Rough figures, taken from calculations and perturbed at random

{"formula": "α-quartz GeO2", "sg": "P3121", "case": "Al on Ge's site next to Hf on Ge's site", "xc": "approximate HSE06 hybrid DFT", "binding energy (positive if they attract) (between neutral defects) [eV]": 0.45}
{"formula": "gallia", "sg": "C2/m, #12", "case": "tantalum hopping between interstitial positions, β-phase, charge state +3", "xc": "approximate r2SCAN meta-GGA", "remark": "In r2SCAN a form with the displaced host atom further from the guest, or the host further rearranged, lies up to 0.5 eV below the lowest compact form", "migration barrier (along [0 0 1]) [eV]": 1.13}
{"formula": "indium gallium arsenide (InGaAs2)", "sg": "P-4m2, #115", "case": "copper hopping between interstitial positions, ordered zinc-blende, charge state +1", "xc": "approximate r2SCAN meta-GGA", "remark": "The lowest form's or the saddle's largest moves, in the smaller cell and then in HSE06, add up to over 0.8 Å, so HSE06's value is less sure", "migration barrier (within the (0 0 1) plane) [eV]": 0.59}
{"formula": "HfO2", "sg": "Pca21", "case": "La on Hf's site next to Si on Hf's site", "xc": "approximate HSE06 hybrid DFT", "remark": "the host may rearrange around La_Hf–Si_Hf(+1)", "binding energy (positive if they attract) (La_Hf(0) + Si_Hf(+1) → La_Hf–Si_Hf(+1)) [eV]": 0.79}
{"formula": "diamond cubic Si", "sg": "Fd-3m", "case": "Bi on Si's site next to interstitial C", "xc": "approximate HSE06 hybrid DFT", "binding energy (positive if they attract) (Fermi level at the valence band's top) [eV]": 0.14}
{"formula": "InGaZnO4", "sg": "P2/m", "case": "F on O's site next to Li on Zn's site, an ordered alloy", "xc": "approximate HSE06 hybrid DFT", "binding energy (positive if they attract) (F_O(+1) + Li_Zn(0) → F_O–Li_Zn(+1)) [eV]": 0.51}
{"formula": "aluminium arsenide", "sg": "F-43m, #216", "case": "tin hopping between interstitial positions, zinc-blende, charge state +2", "xc": "approximate r2SCAN meta-GGA", "migration barrier (in all three dimensions) [eV]": 0.85}
{"formula": "A-lanthanum(III) oxide", "case": "vacancy–vacancy complex (V(O)–V(O))", "xc": "approximate HSE06 hybrid DFT", "remark": "v_O–v_O(+4) may not be converged", "transition level above valence band (+4/+3) [eV]": 3.29}
{"formula": "zinc-blende GaAs", "sg": "F-43m", "case": "As on Ga's site next to Sn on Ga's site", "xc": "approximate HSE06 hybrid DFT", "binding energy (positive if they attract) (between neutral defects) [eV]": -0.77}
{"formula": "α-Al2O3", "sg": "R-3c", "case": "Ge on Al's site next to La on Al's site", "xc": "approximate HSE06 hybrid DFT", "remark": "some electrons of Ge_Al–La_Al(-3) may be the host's own; some electrons of Ge_Al(-3) may be the host's own", "binding energy (positive if they attract) (Ge_Al(-3) + La_Al(0) → Ge_Al–La_Al(-3)) [eV]": 0.53}
{"formula": "hexagonal boron nitride", "case": "carbon–boron complex (C(N)–B(N))", "xc": "approximate HSE06 hybrid DFT", "remark": "B_N–C_N(-3) may not be converged", "binding energy (positive if they attract) (B_N(-2) + C_N(-1) → B_N–C_N(-3)) [eV]": -1.62}
{"formula": "zinc telluride", "sg": "F-43m, #216", "case": "oxygen hopping between interstitial positions, zinc-blende, charge state -2", "xc": "approximate r2SCAN meta-GGA", "migration barrier (in all three dimensions) [eV]": 1.83}
{"formula": "wurtzite zinc(II) oxide", "sg": "P6_3mc, #186", "case": "zinc–copper complex (Zn(i)–Cu(Zn))", "xc": "approximate HSE06 hybrid DFT", "binding energy (positive if they attract) (Fermi level at the conduction band's bottom) [eV]": 2.55}
{"formula": "wurtzite aluminium nitride", "sg": "P6_3mc, #186", "case": "nitrogen–germanium complex (N(i)–Ge(Al))", "xc": "approximate HSE06 hybrid DFT", "binding energy (positive if they attract) (Ge_Al(+1) + N_i(+1) → Ge_Al–N_i(+2)) [eV]": -0.83}
{"formula": "wurtzite gallium(III) nitride", "case": "scandium–magnesium complex (Sc(Ga)–Mg(Ga))", "xc": "approximate HSE06 hybrid DFT", "binding energy (positive if they attract) (Mg_Ga(-1) + Sc_Ga(0) → Mg_Ga–Sc_Ga(-1)) [eV]": -0.3}
{"formula": "indium(III) phosphide", "sg": "F-43m, #216", "case": "vanadium hopping between interstitial positions, zinc-blende, charge state +3, unpaired electrons: 2", "xc": "approximate r2SCAN meta-GGA", "remark": "The program warned of excitonic_instability at the lowest form or on the highest hop, so an electronic state may not be the lowest", "migration barrier (in all three dimensions) [eV]": 1.09}